Compound & Symmetry & Theory & Estimated VBM–CBM gap [eV] \\
\hline
Tl$_2$NbBr$_4$F$_2$ & I4/mmm, no. 139 & ML-DD-r2SCANH with spin-orbit coupling & 3.16 \\